# Neural-network predictions (not first-principles results)

Q: What does ML-r2SCAN meta-GGA give for a dilute Hf solute in fcc silver?
A: The dissolution energy from the elemental solute is 0.55 eV.

Q: What does ML-r2SCAN meta-GGA give for a dilute P solute in iridium (Ir) (Fm3̄m)?
A: The dissolution energy from the elemental solute is 1.24 eV.